{"compound": "Ag3SbSe2S2", "space_group": "C2, #5", "system": "N on the Se site", "method": "ML-HSE", "remark": "further charges may be stable", "charge-state transition level (-/0) under the CBM [eV]": 0.61}
{"compound": "Ba2BiInSe5", "space_group": "Cmc21, #36", "system": "Mn on the In site", "method": "ML-DD-RSH-CAM", "remark": "further charges may be stable", "charge-state transition level (-/0) under the CBM [eV]": 1.54}
{"compound": "Cu2ZnSnSe2S2", "space_group": "C2, #5", "system": "Al on the Zn site", "method": "ML-HSE", "remark": "further charges may be stable", "charge-state transition level (-/0) under the CBM [eV]": 0.01}
{"compound": "BaCuScTe2Se", "space_group": "Cmcm", "system": "Na on Ba's site", "method": "ML-r2SCAN+rVV10 with HSE06 band edges", "remark": "further charges may be stable", "charge-state transition level (-/0) under the CBM [eV]": 1.02}